Output of a DFT surrogate for possibly hypothetical materials (not first-principles results)

Q: What does ML-r2SCAN meta-GGA give for ScRhGa3 (R-3, #148)?
A: The G is 47.3 GPa.

Q: What does ML-r2SCAN meta-GGA give for a dilute Ir solute in Zr (P6/mmm)?
A: The enthalpy of dissolution of the solute from its elemental form is -0.76 eV.

Q: What does an ML model of the study of a defect (r²SCAN, against HSE06's band edges) give for a H interstitial in Ba3SnO4 (Pmn21, #31) (remark: further charges may be stable)?
A: The defect formation energy for a midgap Fermi level, minimized over the allowed atomic chemical potentials is 0.68 eV.

Q: What does ML-r²SCAN with HSE06's shift give for amorphous In19Ge19P12Se50 (at.%) (remark: a learned potential made the glass; this method failed a lab check)?
A: The estimated Tauc band gap is 1.13 eV.

Q: What does ML-r2SCAN meta-GGA give for an amorphous SiO2–HfO2 dielectric stack incorporating a layer of Ra–W–O with cation fractions of 75% Ra and 25% W (remark: a learned potential made the glass; this method failed a lab check; the HfO2 is largely crystalline)?
A: The threshold voltage shift is -1.007 V.

Task: estimate the ML-HSE06 with spin-orbit coupling where it matters result for Sr2HgSbBr2Cl (Pm, #6).
Answer: electron effective mass 0.31 m_e

Task: estimate the ML-DD-RSH-CAM result for O vacancy in Mg4Nb3GeO13 (P1) (remark: further charges may be stable).
Answer: (+/0) thermodynamic transition level above the valence band edge 2.56 eV

Task: estimate the ML-r²SCAN+U result for AlGaFe2O6 (P-43n, #218) (remark: without LO-TO splitting).
Answer: highest-frequency Γ mode without LO–TO splitting 749 cm^-1

Task: estimate the ML-r2SCAN meta-GGA result for KPN7 (P21/c, #14) (remark: without LO-TO splitting).
Answer: highest-frequency Γ mode without LO–TO splitting 2066 cm^-1

Q: What does ML-r²SCAN+rVV10 give for amorphous Ge55As11Te21Se13 (at.%) (remark: a learned potential made the glass)?
A: The dens. is 5.21 g/cm^3.

Task: estimate the ML-r²SCAN+rVV10 with HSE06 band edges result for Ni(001) in contact with BaO(001).
Answer: n-SBH 1.14 eV

Q: What does ML-HSE06 with spin–orbit coupling give for the In0.375Ga0.625P–In0.8125Al0.1875As0.25P0.75 heterointerface, (001) orientation, at the in-plane lattice constant of InP (remark: this method failed a lab check)?
A: The valence band discontinuity ΔEv (positive if higher in In0.375Ga0.625P) is 0.21 eV.